Within ML-r²SCAN, quasi-harmonic to first order, orthorhombic Tl2Ga4O9 (Pbam, orthorhombic) is found to have a r2SCAN-calculated average linear thermal expansivity at T = 300 K of 6.7 10⁻⁶/K. tetragonal KRbNaAgXe2O4 (I4_1/amd, tetragonal) was studied in ML-DFT (r2SCAN), where its electronic dielectric constant equals 3.58. trigonal RbHg2AlTe4 (P3_121, trigonal) was studied in ML-r²SCAN+rVV10, where its κL (avg., isotopically pure, 300 K, r2SCAN-BTE) equals 0.36 W/m-K. Within ML-DFT (r2SCAN), the (01-12) surface of rhombohedral Ge6ON (R-3, rhombohedral) is found to have a work function of 4.77 eV. Within an ML model of a dielectric-dependent hybrid + spin-orbit coupling, PbTiO3/CaZr0.5Ti0.5O3 on GdScO3(001) (remark: this method failed a lab check) is found to have a valence band lineup (first layer measured from the second layer) of 1.40 eV. The (010) surface of VZr2(As2O7)2 (P-1) (from the bulk band edges) was studied in ML-hybrid DFT (HSE06), where its VBM depth below vacuum equals 6.27 eV. Yb3Ge5 on InAlAs2(001) was studied in ML-DFT (r2SCAN), where its interface energy per unit area equals 0.16 J m-2. The (011) surface of triclinic Be2Al6O11 (P-1, triclinic) was studied in ML-r²SCAN+rVV10, where its VBM depth below vacuum equals 6.87 eV. Within ML-DFT (r2SCAN), the B_Ta + Ta_B antisite pair in hexagonal TaB2 (P6/mmm, hexagonal) (charge: 0) is found to have a swap energy ΔE_swap for two nearby atoms of 8.60 eV. GeAsSe glass (atomic ratio Ge:As:Se = 26:9:65) was studied in an ML model of a learned potential, where its mass density ρm equals 3.99 g/cm^3. monoclinic Rb2Ce3O6 (C2/m, monoclinic) was studied in ML-hybrid DFT (HSE06), where its estimated band gap Eg equals 0.00 eV. monoclinic Mg8Ir2In (C2/m, monoclinic) was studied in ML-DFT (r2SCAN), where its plasma frequency ωp equals 4.33 eV. The point defect Bi_Te in orthorhombic Cd4TeSe3 (Pmm2, orthorhombic) was studied in an ML model of the study of a defect (r²SCAN+rVV10, against HSE06's band edges, with one trapped carrier's self-interaction removed) (remark: further charges may be stable), where its defect formation energy at mid-gap under the most favorable growth conditions equals 1.20 eV. monoclinic W5Mo4 (C2/m, monoclinic) was studied in ML-DFT (r2SCAN), where its bulk modulus B0 equals 302 GPa. 4H-SiC covered by B0.6Hf0.4O1.7 was studied in ML-r²SCAN with hybrid band edges (remark: a learned potential made the glass; this method failed a lab check), where its conduction band lineup (insulator measured from the semiconductor) equals 1.82 eV. Within ML-hybrid DFT (HSE06), Be on Ga's site in GaF3 (Cmcm) (remark: further charges may be stable) is found to have a (-/0) charge transition level above the VBM of 2.02 eV.